Crystal  Space group  Theory  Resistivity times mean free path [×10⁻¹⁶ Ω m²]
orthorhombic La3Ga2Si3  Cmcm, No. 63  ML-r²SCAN  30.7
orthorhombic SrIrPdZn  Pmmm, No. 47  ML-r²SCAN  16.7
Ti6AsGa5  Immm  ML-r²SCAN  14.4
hexagonal RuGe  P6_3/mmc, No. 194  ML-r²SCAN  9.0
tetragonal MnZn9Co37Pd14  P4/mmm, No. 123  ML-r²SCAN  11.3
rhombohedral In15SnO24  R-3, No. 148  ML-r²SCAN  64.5
tetragonal Zr2Ga6Cu24Ni3Mo2  I4/mmm, No. 139  ML-r²SCAN  17.0
rhombohedral LaNiRh2  R3m, No. 160  ML-r²SCAN  20.5
tetragonal TaPd2Ag9  P4/mmm, No. 123  ML-r²SCAN  16.3
tetragonal La3Mg2Al  P4/mmm, No. 123  ML-r²SCAN  23.3
trigonal Al6Pd2Pt  P-3m1, No. 164  ML-r²SCAN  9.5
monoclinic Y3Zn4Al7  C2/m, No. 12  ML-r²SCAN  21.2
orthorhombic BaBi2InS4  I222, No. 23  ML-r2SCAN+rVV10  40.2
TiAu3Al  Pm-3m  ML-r²SCAN  13.6
orthorhombic AgPdLa2  Amm2, No. 38  ML-r²SCAN  14.3
cubic lutetium dihydride  Fm-3m, No. 225  ML-r²SCAN  14.2
rhombohedral Y2Cu17  R-3m, No. 166  ML-r²SCAN  13.2
Sc2CuAu3  P4mm  ML-r²SCAN  16.8
orthorhombic Ru5PtW6  Immm, No. 71  ML-r²SCAN  9.1
monoclinic Zr2AuCr7  Cm, No. 8  ML-r²SCAN  31.6
tetragonal La6MgCu  I4/mmm, No. 139  ML-r²SCAN  24.0
hexagonal Hf2Ni3Zn2  P6/mmm, No. 191  ML-r²SCAN  13.1
trigonal ScZn5Cu4Si2  P3m1, No. 156  ML-r²SCAN  18.5
Sr8Ir2In  C2/m  ML-r²SCAN  39.1
monoclinic TiIn3Ga2Sb8P4  P2, No. 3  ML-r2SCAN+rVV10  106
BeFe2Sn7S5  R-3m  ML-r²SCAN  61.8
monoclinic Pd4Cu3In2  C2/m, No. 12  ML-r²SCAN  10.8
trigonal La3Ti9Cu7Si4Pd6  P3m1, No. 156  ML-r²SCAN  39.0
tetragonal Pt4Cu3  I4/mmm, No. 139  ML-r²SCAN  8.4
tetragonal Sr3Ca4  I4/mmm, No. 139  ML-r²SCAN  22.8
monoclinic Ru3As2  P2/m, No. 10  ML-r2SCAN+rVV10  19.3
cubic V5Ge3C  Pm-3m, No. 221  ML-r²SCAN  20.4